Estimates, from a fitted model

# ML-estimated fundamental gap [eV]; ML-estimated melting point [K]; ML-estimated highest phonon frequency [cm⁻¹]; ML-estimated tensile modulus [GPa]; ML-estimated static dielectric constant ε(0)
VRuS$_4$ 0.43 1300 438 90 19.3
CsCaPSe4 2.70 1000 458 23 9.1
ZnHf2S2O6F6 6.39 1000 1026 62 7.7
Ba$_4$Te$_7$ 1.33 1400 159 40 11.5
BaCuSb$_2$O$_5$ 2.05 1200 705 67 12.2
SnSbP$_3$Br$_{10}$ 2.52 450 400 17 11.5
Cs$_2$SrGeS$_4$ 3.65 1300 416 25 9.1
Na$_2$SrTa$_3$Tl$_3$S$_{11}$ 1.96 1100 419 41 31.3
BaNaAsSe$_3$ 2.00 950 271 33 12.1
Ti$_{0.85}$Ge$_{0.15}$Se$_2$ 0.19 1300 327 57 37.3
Sr2LiGaS4 3.53 1600 405 68 11.6
CuIn$_{0.9}$Ga$_{0.1}$S$_2$ 1.54 1300 345 71 10.7
Zn$_{0.1}$Ni$_{0.9}$Ga$_2$Se$_4$ 1.36 1200 295 57 11.4
AgBi$_{0.96}$Sb$_{0.04}$P$_2$Se$_6$ 1.41 830 459 35 19.5
Yb$_{0.5}$Gd$_{0.5}$FeO$_3$ [Pnma, No. 62] 1.98 2000 661 210 29.0
Zr$_{0.9}$Hf$_{0.1}$Hg$_3$S$_2$Cl$_6$ 3.05 720 405 24 15.3